Machine-learning estimates, not calculations

wurtzite AlN, interstitial Na directly beside the Co_i defect by surrogate HSE06 -> charge-neutral pair binding energy 1.43 eV
rutile TiO2, K on Ti's site next to Zn on Ti's site by surrogate HSE06 -> binding energy of the complex formed via K_Ti(+1) + Zn_Ti(-2) → K_Ti–Zn_Ti(-1) 0.91 eV
alpha-Al2O3 [R-3c], Li_Al substitution beside calcium replacing an aluminum atom by surrogate HSE06 -> binding energy of the +1 complex 1.4 eV
wurtzite GaN, one Br atom in place of a host N atom paired with the Na_i defect at nearest-neighbour distance by ML-predicted HSE06 -> defect-pair binding energy for Br_N(0) + Na_i(+1) → Br_N–Na_i(+1) 0.18 eV